Estimated by a model fitted to DFT

ferroelectric orthorhombic hafnium(IV) oxide, Se_{O}-Mg_{Hf} pair | ML-predicted HSE06 | E_bind for Fermi level in the middle of the gap (isolated defects minus complex): 0.57 eV